Estimates, from a fitted model

Columns: ML-estimated formation enthalpy [eV/atom]; ML-estimated volume per atom [Å³ per atom]; ML-estimated linear thermal expansion coefficient [ppm/K]; ML-estimated Hill shear modulus [GPa]; ML-estimated heat conductivity [W/(m K)]
Zr2O: -2.00 15.8 9 90 21
Zr7Co (I4/mmm): -0.14 22 9 30 7.7
EuSn3Te3I8: -0.67 40 21 7.4 0.48
KBrCl2O2: -0.75 23 43 5.9 0.71
Rh3Al2: -0.85 13.5 10 90 33
Li3As2 (P42/mnm): -0.65 17.0 25 27 3.5
MgN: -0.69 11.3 12 77 11
Al7Ni3: -0.46 14.2 13 72 53